Predictions of a model fitted to DFT for real and hypothetical materials

Crystal	Theory	Remark	Threshold voltage shift ΔV_th [V]
amorphous SiO2/HfO2 with an oxide layer of 50% Lu and 50% Th	ML-DFT (r2SCAN)	a learned potential made the glass; this method failed a lab check; the HfO2 is largely crystalline	-0.285
amorphous SiO2/HfO2 with a mixed-oxide dipole layer (75% Be, 25% La)	ML-DFT (r2SCAN)	a learned potential made the glass; this method failed a lab check; the HfO2 is largely crystalline	-0.168
amorphous SiO2/HfO2 with a mixed-oxide dipole layer (75% Zr, 25% Ga)	ML-DFT (r2SCAN)	a learned potential made the glass; this method failed a lab check; the HfO2 is largely crystalline	-0.048
amorphous SiO2/HfO2 with a mixed-oxide dipole layer (75% Li, 25% Mg)	ML-DFT (r2SCAN)	a learned potential made the glass; this method failed a lab check; the HfO2 is largely crystalline	-0.750
amorphous SiO2/HfO2 with a mixed-oxide dipole layer (75% Ti, 25% V)	ML-DFT (r2SCAN)	a learned potential made the glass; this method failed a lab check; the HfO2 is largely crystalline	-0.172
amorphous SiO2/HfO2 with an oxide layer of 75% Mg and 25% Cs	ML-DFT (r2SCAN)	a learned potential made the glass; this method failed a lab check; the HfO2 is largely crystalline	-0.841
amorphous SiO2/HfO2 with a mixed-oxide dipole layer (75% Ga, 25% B)	ML-DFT (r2SCAN)	a learned potential made the glass; this method failed a lab check; the HfO2 is largely crystalline	0.097
amorphous SiO2/HfO2 with a mixed-oxide dipole layer (75% Be, 25% Sn)	ML-DFT (r2SCAN)	a learned potential made the glass; this method failed a lab check; the HfO2 is largely crystalline	0.064
amorphous SiO2/HfO2 with a mixed-oxide dipole layer (75% Mg, 25% P)	ML-DFT (r2SCAN)	a learned potential made the glass; this method failed a lab check; the HfO2 is largely crystalline	-0.314
amorphous SiO2/HfO2 with a mixed-oxide dipole layer (50% Ac, 50% Th)	ML-DFT (r2SCAN)	a learned potential made the glass; this method failed a lab check; the HfO2 is largely crystalline	-0.509
amorphous SiO2/HfO2 with an oxide layer of 50% Ce and 50% La, at 3.6×10¹⁴ cations/cm²	ML-DFT (r2SCAN)	a learned potential made the glass; this method failed a lab check; the HfO2 is largely crystalline	-0.541
amorphous SiO2/HfO2 with a mixed-oxide dipole layer (75% Al, 25% Nd)	ML-DFT (r2SCAN)	a learned potential made the glass; this method failed a lab check; the HfO2 is largely crystalline	-0.125